Estimated by a model fitted to DFT

bixbyite In2O3 (Ia-3), S_O-Ta_In complex | estimated HSE06 | binding energy of the complex formed via S_O(0) + Ta_In(+2) → S_O–Ta_In(+2): -0.17 eV
wurtzite GaN (P63mc), Te on the N sublattice adjacent to one Sc atom in place of a host Ga atom | ML-estimated HSE06 | neutral binding energy: 0.1 eV
monoclinic HfO2, single I atom replacing O in the first coordination shell of the N-on-O substitution | estimated HSE06 | energy lowering upon pairing, I_O(+1) + N_O(-1) → I_O–N_O(0): 0.54 eV
fluorite CaF2, H_i interstitial beside substitutional scandium on the calcium sublattice | ML-predicted HSE06 | binding energy in the neutral charge state: 3.86 eV
4H-SiC (P63mc), one Cu atom in an interstitial position and a single P atom replacing C on neighbouring sites | ML-estimated HSE06 | neutral binding energy: 1.28 eV
wurtzite AlN, scandium substituting for aluminum beside barium in place of one aluminum atom | ML-estimated HSE06 | binding energy (positive if they attract) (Ba_Al(+2) + Sc_Al(0) → Ba_Al–Sc_Al(+2)): 0.06 eV
monoclinic ZrO2 (P21/c), O_i defect with Sb substituting for Zr as its nearest neighbour | ML-predicted HSE06 | energy gain upon Sb_Zr(+1) + O_i(-2) → Sb_Zr–O_i(-1): 0.53 eV
crystalline InGaZnO4, with Ga and Zn ordered in rows, nearest-neighbour configuration of Sr substituting for Ga and F on the O sublattice | ML-HSE06 | binding energy of the complex formed via F_O(+1) + Sr_Ga(+1) → F_O–Sr_Ga(+2): 0.29 eV